| formula | space group | functional | remark | result |
|---|---|---|---|---|
| SrNbF6 | C2/m | ML-r²SCAN and HSE06 | - | low-frequency dielectric constant 6.8 |
| Tl2Au2P2Se6 | C2/m | ML-r²SCAN+rVV10 | - | estimated E_gap 1.12 eV |
| monolayer WSSe (S side down) on V(110) | - | ML-r²SCAN+rVV10 with HSE06 band edges | this method failed a lab check | electron injection barrier 0.73 eV |
| AgSbO3/BaTiO3 heterostructure on a (001) SrTiO3 substrate | - | an ML model of a dielectric-dependent hybrid + SOC | this method failed a lab check | conduction band lineup (BaTiO3 measured from AgSbO3) 1.95 eV |
| ScGa3O6 | C2/m | ML-HSE | - | electronic part of the relative permittivity (ε_el) 3.52 |
| K5B4Si4O16F | Cm | ML-HSE | - | electronic part of the relative permittivity (ε_el) 2.24 |
| Sn2CrO5 | C2/m | ML-r²SCAN+rVV10 | - | bulk elastic modulus 114 GPa |
| InGaAs (In content 25%)/InAlP (In content 18.75%) heterostructure on a (001) InP substrate | - | ML-HSE06 + SOC | this method failed a lab check | conduction band lineup (In0.1875Al0.8125P measured from In0.25Ga0.75As) 0.36 eV |